Rough figures, taken from calculations and perturbed at random

formula; space group; system; theory; remark; result
alpha-Ge; -; first-neighbour pair formed by the Ge vacancy and the O interstitial; approximate HSE06; -; binding energy with pair and constituents neutral 2.1 eV
corundum (Al2O3); -; complex of substitutional carbon on the oxygen sublattice and yttrium at an aluminum site; approximate HSE06; C_O–Y_Al(-2) has rearranged away from the named sites; binding energy of the pair in charge state -2 0.08 eV
alpha-GaN; -; B on Ga's site next to B on Ga's site; approximate HSE06; -; binding energy (positive if they attract) (B_Ga(0) + B_Ga(0) → B_Ga–B_Ga(0)) -0.12 eV
monoclinic HfO2; -; nearest-neighbor pair of an extra, interstitial fluorine atom and titanium on the hafnium site; approximate HSE06; "Ti_Hf–F_i can rearrange into a lower defect; F_i can rearrange into a lower defect"; fixed-charge binding energy (q = -1) 0.06 eV
β-Ga2O3; C2/m; In atom occupying a Ga site next to substitutional In on the Ga sublattice; approximate HSE06; -; binding energy when E_F lies at the host's own trapped hole's level -0.38 eV
4H-SiC; P63mc; nearest-neighbour configuration of S at a site normally held by C and Ge at a site normally held by Si; approximate HSE06; -; binding energy of the pair in charge state +1 0.25 eV
wurtzite AlN; P63mc; Ca on Al's site next to a vacancy of Al; approximate HSE06; "Ca_Al–v_Al(-4) may not be converged; Ca_Al–v_Al can rearrange into a lower defect; v_Al can rearrange into a lower defect"; Fermi-level-dependent binding energy at the conduction band's bottom -0.61 eV
silicon; -; extra, interstitial F atom paired with a H interstitial; approximate HSE06; -; neutral binding energy 1.49 eV
monoclinic ZrO2; P21/c; nearest-neighbour pair of the F_i defect and a single La atom replacing Zr; approximate HSE06; "La_Zr–F_i(+1) can rearrange into a lower defect; the host may rearrange around La_Zr–F_i(+1); a lower state of La_Zr–F_i(+1) may be missing; F_i(+1) can rearrange into a lower defect; F_i can rearrange into a lower defect"; binding energy for La_Zr(0) + F_i(+1) → La_Zr–F_i(+1) 2.84 eV